ML estimates for real and hypothetical materials.

crystal; space group; theory; ε2 at 0.5 eV excluding the intraband (Drude) term
YNi4Au; F-43m, no. 216; ML-r2SCAN; 65